{"compound": "As1 Bi1 Se3", "space_group": "R-3c", "method": "ML-r2SCAN+rVV10", "formation energy per atom [eV/atom]": -0.18}
{"compound": "As1 La1 Sn1 Zn1", "space_group": "I4/mmm", "method": "ML-r2SCAN+rVV10", "bulk modulus K [GPa]": 68}
{"compound": "AlxGa1−xSb (x = 0.875)/GaSb heterojunction, (001) orientation, at the in-plane lattice constant of GaSb", "method": "ML-HSE06 + SOC", "remark": "this method failed a lab check", "band offset CBM(GaSb) − CBM(Al0.875Ga0.125Sb) [eV]": -0.43}
{"compound": "Pt3Zn on an AlN (000-1) substrate", "method": "ML-r²SCAN", "specific interfacial energy [J/m2]": 1.55}